Calculated results with some random noise added

litharge-type SnO, interstitial Ta with charge +3 / approximate HSE06 (remark: r2SCAN's barrier changed by +0.70 eV from the smaller supercell to the larger, so it may not be converged in the cell's size) / migration energy (within the (0 0 1) plane) 2.26 eV
SiGe (F-43m), F_i(-1), ordered zinc-blende / approximate HSE06 / migration barrier (in all three dimensions) 0.39 eV
ZrO2 (P21/c), Ge migration by the interstitial mechanism, monoclinic, charge 0 / approximate HSE06 / rate-limiting migration barrier (within the (1 0 0) plane) 2.72 eV
polar orthorhombic HfO2, vacancy-mediated S_O (V_O partner) carrying total charge +2 / approximate HSE06 / energy barrier for diffusion (excluding formation) (along [0 0 1]) 1.89 eV
Al2O3, interstitial Sn atom in charge state 0, corundum / approximate HSE06 (remark: In r2SCAN a form with the displaced host atom further from the guest, or the host further rearranged, lies up to 0.4 eV below the lowest compact form) / hopping barrier for long-range diffusion (in all three dimensions) 2.68 eV
bulk 2H-MoS2, interstitial He, q = 0 / approximate r2SCAN / migration barrier (within the (0 0 1) plane) 0.59 eV
hafnon, HfSiO4, -1 state of H interstitial / approximate r2SCAN / migration energy (in all three dimensions) 0.43 eV
Ru (P63/mmc), vacancy-mediated vanadium diffusion on the Ru sublattice, hcp / approximate r2SCAN meta-GGA / E_m (3D) 1.92 eV
LaAlO3 (R-3c), Ti interstitial, q = +2, rhombohedral / approximate HSE06 (remark: At the highest saddle the closed shell isn't the lowest electronic state; If the spin changes on the way, to 2 unpaired electrons, the barrier in r2SCAN could be as low as 0.64 eV; If the spin changes on the way, to 2 unpaired electrons, the barrier in HSE06 could be as low as 0.59 eV) / migration enthalpy (along [1 2 -1]) 1.04 eV
GaAs (F-43m), Ag interstitial carrying total charge +1, zinc-blende / approximate r2SCAN / energy barrier for diffusion (excluding formation) (in all three dimensions) 0.09 eV
SnO2, Mg in interstitial configuration, q = +2, rutile / approximate r2SCAN / migration barrier (along [0 0 1]) 1.07 eV
Ga2O3, mobile interstitial S, q = 0, β-phase / approximate r2SCAN / migration barrier (along [0 1 0]) 0.51 eV
Al (Fm-3m), Pt migration by the vacancy mechanism, fcc, on Al's site, paired with a vacancy of Al / approximate r2SCAN / migration barrier (in all three dimensions) 1.29 eV
C (Fd-3m), interstitial Al with charge +3, diamond-cubic / approximate HSE06 / kinetic barrier to long-range diffusion (in all three dimensions) 2.15 eV
bixbyite Y2O3, interstitial Ga in charge state +3 / approximate r2SCAN / kinetic barrier to long-range diffusion (in all three dimensions) 1.55 eV
YOF (R-3m), W atom at an interstitial site, q = +2, rhombohedral / approximate HSE06 (remark: In r2SCAN the search met a form with two or more host atoms on other elements' sites, 3.1 eV under the path's top) / diffusion barrier (within the (0 0 1) plane) 4.27 eV
WSe2 (P63/mmc, No. 194), interstitial vanadium diffusion, bulk 2H, charge state +2, unpaired electrons: 3 / approximate DFT-r2SCAN (remark: r2SCAN's barrier changed by -0.15 eV from the smaller supercell to the larger, so it may not be converged in the cell's size; In r2SCAN, at the lowest form or the saddle, the supercell's whole layers have slid past each other by 0.3 Å, which one atom in a real crystal can't cause, so the real barrier may differ) / E_mig within the (0 0 1) plane 1.74 eV
Sc2O3 (Ia-3), Cl on interstitial sites [+1], bixbyite / approximate HSE06 / long-range migration barrier (in all three dimensions) 1.64 eV
In2O3 (Ia-3), S hopping via vacancies, bixbyite, on O's site, paired with a vacancy of O, charge +2 / approximate HSE06 / activation energy for migration (in all three dimensions) 2.35 eV
Hf0.5Zr0.5O2 in hafnia's polar orthorhombic form, with Hf and Zr in alternate (001) planes, Ti_int^+2, unpaired electrons: 2 / approximate r2SCAN (remark: r2SCAN's barrier changed by +0.37 eV from the smaller supercell to the larger, so it may not be converged in the cell's size; If the spin changes on the way, to 0 unpaired electrons, the barrier in r2SCAN could be as low as 2.49 eV; If the spin changes on the way, to 0 unpaired electrons, the barrier in HSE06 could be as low as 2.69 eV) / long-range migration barrier (along [1 0 0]) 3 eV
TiN (Fm-3m), mobile interstitial F, rock-salt / approximate r2SCAN / activation energy for migration (in all three dimensions) 1.25 eV
GaN (P63mc), Al migration by the interstitial mechanism, wurtzite, charge +1 / approximate HSE06 / kinetic barrier to long-range diffusion (within the (0 0 1) plane) 1.63 eV
Mo (Im-3m), Ge migration by the vacancy mechanism, bcc, on Mo's site, paired with a vacancy of Mo / approximate r2SCAN / rate-limiting migration barrier (in all three dimensions) 1.94 eV
4H-SiC, interstitial Sb [+3] / approximate r2SCAN / diffusion barrier (within the (0 0 1) plane) 3.21 eV
GaP (F-43m), +2 state of the S_P–V_P complex, zinc-blende / approximate r2SCAN (remark: The guest and the vacancy have formal charges of one sign, so they may repel, and be kept together only by the definition) / diffusion barrier (in all three dimensions) 2.23 eV